KCu3AuTe2 (space group P4/nmm), (001) surface by an ML model of the study of adsorption in HSE06+D4 (starting from r2SCAN's structures) → HSE06+D4 adsorption energy of sulfur 0.32 eV
(20$\bar{1}$) Dy$_{3}$AlAg$_{3}$Sb$_{8}$Au surface (space group No. 8) by ML-RPBE → RPBE adsorption energy of S -0.93 eV
Zn6Ga9As5 (space group P63/mmc), (10-11) surface by ML-RPBE → *OH adsorption energy ΔE from RPBE -0.43 eV
Bi$_{2}$VSe$_{4}$ (bismuth vanadium selenide) (space group No. 12), (100) face by an ML model of the study of adsorption in HSE06 (starting from r2SCAN+rVV10's structures) → hydrogen adsorption energy calculated with the HSE06 hybrid functional 0.79 eV
CoAlP$_{2}$ (cobalt aluminum phosphide) (space group No. 115), (112) face by ML-RPBE → RPBE adsorption energy of H -0.18 eV
La$_{3}$Pt$_{2}$Ge$_{3}$ (lanthanum platinum germanide) (space group No. 63), (100) face by an ML model of the study of adsorption in HSE06+D4 (starting from r2SCAN+rVV10's structures) → HSE06+D4 adsorption energy of carbon 2.50 eV
ScMgPtZn intermetallic (space group No. 216), (111) face by ML-DFT-r2SCAN → *OH adsorption energy ΔE from r2SCAN -1.99 eV
(100) As$_{3}$Co$_{4}$Al surface (space group No. 123) by ML-DFT-r2SCAN → *OH adsorption energy ΔE from r2SCAN -0.70 eV
Ga$_{2}$Si (gallium silicide) (space group No. 189), (21$\bar{3}$0) face by ML-RPBE → RPBE adsorption energy of O -0.39 eV
(10$\bar{4}$) Hf$_{3}$Si$_{10}$C$_{4}$O$_{19}$ surface (space group No. 5) by an ML model of the study of adsorption in HSE06+D4 (starting from r2SCAN's structures) → HSE06+D4 adsorption energy of fluorine -1.38 eV
Zr$_{2}$Fe$_{3}$Ni$_{3}$N$_{8}$ (zirconium iron nickel nitride) (space group No. 143), (01$\bar{1}$1) face by ML-RPBE → RPBE adsorption energy of O 0.29 eV
Li4NiWO6 (space group I4mm), (112) surface by ML-RPBE → *CO adsorption energy ΔE from RPBE -0.53 eV
Os2MnGe (space group Cmcm), (010) surface by ML-BEEF-vdW, on RPBE's structures → H adsorption energy (BEEF-vdW) -0.35 eV
NbTi$_{3}$As$_{4}$ (niobium titanium arsenide) (space group No. 156), (10$\bar{1}$0) face by ML-DFT-r2SCAN → r2SCAN-calculated fluorine adsorption energy ΔE_F -2.22 eV
MgZr$_{3}$N (magnesium zirconium nitride) (space group No. 47), (102) face by an ML model of the study of adsorption in HSE06 (starting from r2SCAN's structures) → E$_{ads}$ of OH (HSE06) -2.45 eV
MgSnN$_{2}$ (magnesium tin nitride) (space group No. 33), (100) face by an ML model of the study of adsorption in HSE06+D4 (starting from r2SCAN's structures) → HSE06+D4 adsorption energy of oxygen 1.48 eV